Surrogate-model predictions

* 4H-SiC, Mo on the Si site complexed with Al on the C site: ML-estimated DFT-HSE06 (remark: shallow levels aren't counted) ε(+/0) − Ev 1.54 eV